Estimates for ideal, clean interfaces

Compound  Theory  Remark  Work of separation [J/m^2]
P-3m1 Ta2C(0001) on P-3m1 Sm2O2S(0001)  ML-estimated r²SCAN+rVV10  this method failed a lab check: work of separation  2.7
orthorhombic Cu3Sn(100) deposited on tetragonal NbPd3(001)  ML-estimated r²SCAN+rVV10  -  3.4
cubic LaNi2(110) deposited on rhombohedral RbHoO2(10-14)  ML-estimated r²SCAN+rVV10  this method failed a lab check: work of separation  1.29
P63/mmc Nb2GaC(0001) on Pa-3 PdSb2(100)  ML-estimated r²SCAN+rVV10  -  3.06
orthorhombic Nb2B3(111) deposited on hexagonal aluminum diboride (10-12)  ML-estimated r²SCAN+rVV10  -  2.78
hexagonal palladium silicide (10-10) deposited on cubic vanadium(110)  ML-estimated r²SCAN+rVV10  -  4.26
P-3m1 HfTe2(0001) on P63/mmc Hf(10-10)  ML-estimated r²SCAN+rVV10  -  1.56
Ir(111) on Mo2N(101) (anti-anatase structure)  ML-estimated r²SCAN+rVV10  this method has passed no lab check, and failed one on pairs that react  4.09
orthorhombic scandium monosilicide (010) deposited on orthorhombic dinickel germanide (100)  ML-estimated r²SCAN+rVV10  -  3.56
cubic Nb3Au(110) deposited on tetragonal niobium arsenide (001)  ML-estimated r²SCAN+rVV10  -  4.53
cubic dysprosium dihydride (111) deposited on monoclinic PbTi3O7(001)  ML-estimated r²SCAN+rVV10  this method failed a lab check: work of separation  2.19
cubic barium magnesium tungstate (100) deposited on orthorhombic strontium stannate (010)  ML-estimated r²SCAN+rVV10  -  2.82
hexagonal cadmium(0001) deposited on cubic aluminum arsenide (111)A  ML-estimated r²SCAN+rVV10  this method failed a lab check: work of separation  0.92
rhombohedral praseodymium aluminate (01-12) deposited on tetragonal CuBSe2(101)  ML-estimated r²SCAN+rVV10  -  1.28
hexagonal Hf5Ge3(10-10) deposited on cubic SrPd2(110)  ML-estimated r²SCAN+rVV10  -  3.72
cubic lutetium monosulfide (100) deposited on tetragonal zinc silicon arsenide (110)  ML-estimated r²SCAN+rVV10  this method failed a lab check: work of separation  1.36